Estimated by a model fitted to DFT

Formula, Space group, System, Method, Remark, Result
monoclinic hafnia, P2_1/c, complex formed by hafnium-site boron and a lithium interstitial defect, ML-estimated DFT-HSE06, shallow levels aren't counted, trap level Et − Ev (0/-) 4.83 eV
hexagonal boron nitride, -, complex formed by boron-site beryllium and nitrogen-site phosphorus, surrogate DFT-HSE06, shallow levels aren't counted, trap level Et − Ev (+/0) 1.56 eV
theta-aluminum oxide, -, complex formed by aluminum-site zinc and a lithium interstitial defect, estimated DFT-HSE06, shallow levels aren't counted, trap level Et − Ev (+/0) 0.38 eV
HZO, Pc, "complex formed by hafnium-site gallium and a chromium interstitial defect, an ordered alloy", surrogate DFT-HSE06, shallow levels aren't counted, trap level Et − Ev (2-/3-) 5.24 eV
3C-SiC, F-43m, Ag on C's site next to Mo on Si's site, estimated DFT-HSE06, shallow levels aren't counted, trap level Et − Ev (0/-) 1.38 eV
m-zirconium dioxide, -, complex formed by zirconium-site aluminum and zirconium-site barium, ML-estimated DFT-HSE06, shallow levels aren't counted, trap level Et − Ev (0/-) 0.91 eV
diamond cubic Si, Fd-3m, interstitial H next to interstitial Li, ML-predicted DFT-HSE06, shallow levels aren't counted, trap level Et − Ev (2+/0) 0.09 eV
monoclinic gallium(III) oxide, -, complex formed by gallium-site beryllium and a chlorine interstitial defect, ML-DFT-HSE06, shallow levels aren't counted, trap level Et − Ev (+/0) 0.77 eV